At the ML-r²SCAN+rVV10 level, P42/m La2Pd2O5(110) on P63/mmc MoSe2(0001) shows a closest atomic contact across the interface of 2.95 Å.
At the ML-r²SCAN+rVV10 level, LiF (100) [Fm-3m] grown on MgGeN2 (100) [Pna2_1] shows a closest atomic contact across the interface of 1.89 Å.
According to ML-r²SCAN+rVV10, Fm-3m NdSb(100) on F-43m InP(100) has a closest atomic contact across the interface of 2.79 Å.
At the ML-r²SCAN+rVV10 level, CdP2 (100) [Pna2_1] grown on KLaO2 (0001) [R-3m] shows a closest atomic contact across the interface of 2.70 Å.
At the ML-r²SCAN+rVV10 level, Pm-3m CsCl(110) on I4/mmm MoSi2(110), fit 2 shows a closest atomic contact across the interface of 2.66 Å.
At the ML-r²SCAN+rVV10 level, C2/m As2Te3(100) on Fm-3m HfO2(111) shows a closest atomic contact across the interface of 3.13 Å.
At the ML-r²SCAN+rVV10 level, Nb3B2 (110) [P4/mbm] grown on CuGaS2 (110) [I-42d] shows a closest atomic contact across the interface of 2.21 Å.
According to ML-r²SCAN+rVV10, InS (100) [Pnnm] grown on CaMg2Sb2 (0001) [P-3m1], lattice match 2 has a closest atomic contact across the interface of 2.43 Å.
At the ML-r²SCAN+rVV10 level, SrZrN2 (10-14) [R-3m] grown on SiO2 (101) [P4_12_12] shows a closest atomic contact across the interface of 1.70 Å.
At the ML-r²SCAN+rVV10 level, Ru (0001) [P6_3/mmc] grown on AlPO4 (10-10) [P3_121] shows a closest atomic contact across the interface of 2.13 Å.
According to ML-r²SCAN+rVV10, P-3m1 Pr2O3(0001) on I-42m Cu2HgSiTe4(001) has a closest atomic contact across the interface of 1.99 Å.
At the ML-r²SCAN+rVV10 level, MgAl2O4 (110) [Fd-3m] grown on SrMg (110) [Pm-3m] shows a closest atomic contact across the interface of 2.05 Å.
According to ML-r²SCAN+rVV10, P-3m1 MgBr2(0001) on P-3m1 BaMg2P2(0001) has a closest atomic contact across the interface of 3.16 Å.
According to ML-r²SCAN+rVV10, P41212 SiO2(001) on C2/c NdNbO4(010) has a closest atomic contact across the interface of 1.68 Å.
According to ML-r²SCAN+rVV10, TiO2 (112) [I4_1/amd] grown on MoSe2 (0001) [P6_3/mmc] has a closest atomic contact across the interface of 3.01 Å.
According to ML-r²SCAN+rVV10, LiZnN (110) [F-43m] grown on Mo2B (101) [I4/mcm], lattice match 3 has a closest atomic contact across the interface of 1.89 Å.
According to ML-r²SCAN+rVV10, LuPd (110) [Pm-3m] grown on RuO2 (100) [P4_2/mnm] has a closest atomic contact across the interface of 2.01 Å.
According to ML-r²SCAN+rVV10, Ga (001) [Cmce] grown on HfO2 (111) [Fm-3m] has a closest atomic contact across the interface of 2.02 Å.
According to ML-r²SCAN+rVV10, I4/m Ba2CaWO6(001) on Fm-3m LiF(100) has a closest atomic contact across the interface of 1.97 Å.
At the ML-r²SCAN+rVV10 level, Im-3m K(110) on Fd-3m Ge(110) shows a closest atomic contact across the interface of 3.18 Å.
According to ML-r²SCAN+rVV10, Fm-3m ScS(100) on Pnma GdAlO3(001) has a closest atomic contact across the interface of 2.04 Å.
According to ML-r²SCAN+rVV10, Ra (100) [Im-3m] grown on InTe (110) [Fm-3m] has a closest atomic contact across the interface of 3.36 Å.
According to ML-r²SCAN+rVV10, YAg (100) [Pm-3m] grown on WC (11-20) [P-6m2] has a closest atomic contact across the interface of 2.38 Å.
At the ML-r²SCAN+rVV10 level, Pnma SrH2(100) on Pm-3m RbHgF3(110) shows a closest atomic contact across the interface of 1.89 Å.
At the ML-r²SCAN+rVV10 level, CdS (10-10) [P6_3mc] grown on InGaO3 (10-12) [P6_3/mmc] shows a closest atomic contact across the interface of 2.19 Å.
At the ML-r²SCAN+rVV10 level, Fd-3m ZrMo2(100) on 4H SiC(11-20) shows a closest atomic contact across the interface of 2.13 Å.
According to ML-r²SCAN+rVV10, ScSe (100) [Fm-3m] grown on CuAlO2 (01-12) [R-3m] has a closest atomic contact across the interface of 2.13 Å.
According to ML-r²SCAN+rVV10, P21/m PbTi3O7(001) on I4/mmm SnF4(001), fit 2 has a closest atomic contact across the interface of 2.22 Å.
According to ML-r²SCAN+rVV10, C2/c BiO2(100) on Fm-3m TaN(100) has a closest atomic contact across the interface of 1.91 Å.
At the ML-r²SCAN+rVV10 level, ZnSe (100) [F-43m] grown on NdOBr (001) [P4/nmm] shows a closest atomic contact across the interface of 2.96 Å.
At the ML-r²SCAN+rVV10 level, LaMg2 (111) [Fd-3m] grown on Cu2CdSnTe4 (001) [I-42m] shows a closest atomic contact across the interface of 2.71 Å.
According to ML-r²SCAN+rVV10, HoTl (110) [Pm-3m] grown on Zn2SnO4 (100) [Imma] [spinel (110)] has a closest atomic contact across the interface of 2.07 Å.